Surrogate-model predictions (not calculations).

TiMn3SiAg2O11 (C2/c) by ML-r²SCAN with spin–orbit coupling -> conduction spin splitting coefficient α 0.0000 eV Å